Values estimated by a neural network for known or invented materials (not first-principles results).

NbWTc6 (space group P-6m2); ML-r2SCAN, quasi-harmonic to first order; average linear CTE at 300 K (r2SCAN) 6.1 ppm/°C
Ca3Ag2F4 (space group P-3m1); ML-r2SCAN, quasi-harmonic to first order; average linear CTE at 300 K (r2SCAN) 24.3 ppm/°C
V3Cr3O (space group Fd-3m); ML-r2SCAN, quasi-harmonic to first order; average linear CTE at 300 K (r2SCAN) 7.8 ppm/°C
TaTi7Cr2N2O8 (space group C2); ML-r²SCAN; average linear thermal expansion coefficient at 300 K 7.0 ppm/°C